# Surrogate-model predictions (not simulated directly)

Calculations on Ge–Si–As–Te–Se glass (22 at.% Ge, 7 at.% Si, 23 at.% As, 5 at.% Te and 43 at.% Se) with an ML model of a learned potential yield a mass density (ρ) of 4.26 g cm⁻³.
Calculations on amorphous Ta49Si43Sr8 oxynitride with 36% N with an ML model of a learned potential yield a mass density (ρ) of 5.55 g cm⁻³.
Calculations on amorphous Al78Si22 oxide with an ML model of a learned potential yield a mass density (ρ) of 2.77 g cm⁻³.
With an ML model of a learned potential, we obtain for amorphous Y71Sc29 oxynitride with 33% N a mass density (ρ) of 4.62 g cm⁻³.
With an ML model of a learned potential, we obtain for P–Te–S glass (25 at.% P, 19 at.% Te and 56 at.% S) a mass density (ρ) of 3.11 g cm⁻³.
Calculations on amorphous Si61La33Al6 oxynitride with 27% N with an ML model of a learned potential yield a mass density (ρ) of 4.11 g cm⁻³.
With an ML model of a learned potential, we obtain for Si-Sr-O-N glass (cation ratio Si:Sr = 80:20, N/(N+O) = 0.07) a mass density (ρ) of 2.78 g cm⁻³.
Calculations on Al-Sc-Si-O-N glass (cation ratio Al:Sc:Si = 57:27:16, N/(N+O) = 0.25) with an ML model of a learned potential yield a mass density (ρ) of 3.17 g cm⁻³.